Estimates, from a fitted model

For each compound: ML-estimated resistivity [μΩ cm]; ML-estimated melting temperature [K]; ML-estimated highest optical phonon frequency [cm-1]; ML-estimated heat conductivity [W/m·K]
niobium tantalum vanadium selenide (Nb$_{1.9}$Ta$_{0.1}$VSe$_4$) [C2/m, no. 12] = 300 1640 317 1.74
lutetium yttrium boride (LuY$_3$B$_2$) = 71 1599 480 15.2
Mg3Al18Ga2 = 13 875 332 59
strontium cobalt nickel arsenide (SrCo$_{0.44}$Ni$_{1.56}$As$_2$) = 58 1362 256 14.6
Ca2GdGa2 = 58 1220 199 12.8
LaZn$_3$ intermetallic = 53 1172 187 15.7
TmRh2B2C = 55 1976 1189 20.2
gadolinium indium selenide (Gd$_2$In$_8$Se) = 39 1132 174 19.9
Ta$_{0.78}$Mo$_{0.22}$ intermetallic = 20 2775 204 41.7
PbDy2Au2 = 49 1600 151 16.2
praseodymium boride (PrB$_2$) = 49 2162 645 28.2
intermetallic HoCu4Pt = 25 1470 282 31.3
neodymium silver germanide (NdAgGe$_2$) = 55 1319 217 14.9
vanadium silver sulfide (V$_2$AgS$_4$) = 618 1359 411 1.21
Gd$_{0.09}$Y$_{0.91}$PtMg intermetallic = 58 1557 258 14.1
KGe$_6$Au$_4$ = 50 853 228 15.8
Ho0.25Y0.75Sb = 39 2395 174 10.9
VPGe = 130 1480 405 7.7
ScCoC2 = 48 1900 1194 23.6
PrV$_6$Sn$_6$ intermetallic = 160 1617 317 3.24
SrFe$_2$AsP = 160 1594 367 3.43
Zr2SeN = 54 2526 480 20.2
lanthanum iron vanadium oxide (LaFeVO) = 370 1693 477 4.53
Al$_{27}$Fe$_6$B$_{12}$Sb$_3$As$_2$ = 47 1318 667 19.9